Estimates, from a fitted model

# ML-estimated elastic modulus [gigapascals]; ML-estimated volume per atom [Å³]; ML-estimated Debye temperature θ_D [kelvins]
Ti0.65Ta0.099Nb0.011V0.24C | 468, 10.20, 816
La4Gd2Si2Mo2O19 | 123, 13.56, 376
Er3GaP | 134, 23.3, 282
Cd4N | 63, 19.14, 186
Na2Lu2MoO7 | 115, 13.12, 363
Ni0.72Cu0.28 | 193, 11.09, 427
Cu2Tc | 197, 12.72, 380
Ba5Sr2O7 | 105, 19.90, 312
Co0.89Cu0.11 | 203, 11.25, 435
LaTaPHO5 | 114, 13.48, 361
V6Co7 (R-3m) | 215, 12.01, 437
Nb2PtC | 281, 13.93, 381
Zr3GeC2 | 282, 15.05, 560
Ba0.92Ni4Sb8.48Sn3.52 | 109, 23.5, 263
Ho1.59NbFe1.41O7 | 191, 12.01, 461
CoSi4Pd3 | 195, 13.83, 402
CrFeGe | 161, 12.66, 385
Fe6Mn4C7N3 (Fm-3m) | 244, 9.38, 537
HfTa2O7 | 241, 11.99, 441
Hf2Ba8S13 | 65, 28.2, 239
Mn3AlGaCu3 | 128, 13.70, 336
Hf6Fe5 | 164, 16.38, 286
MgH (P-3m1) | 66, 12.12, 561
Na3O | 21.4, 22.1, 287
Ti0.95Hf0.05N | 460, 9.74, 798
Ni0.3Cu0.7 | 159, 11.47, 379
Sc0.23Yb1.77Si2O7 | 190, 12.38, 502
Mn0.97Rh0.03P0.98 | 256, 12.39, 578
Sc0.33Ho2.67NbO7 | 201, 12.92, 447
Lu3TaO7 | 217, 12.75, 407
ZrNbCo2Te2 | 96, 19.60, 257
Ni2Mn1.6Sn0.4 (P4/mmm) | 147, 13.08, 347